# Machine-learning estimates for real and hypothetical materials (not first-principles results)

ML-r²SCAN run on SrRhAl4 (space group P4/nbm, no. 125) finished: ε″ (interband, 5 eV) = 6.27
ML-r²SCAN run on LaCu2SnN (space group Cmcm) finished: ε″ (interband, 5 eV) = 7.46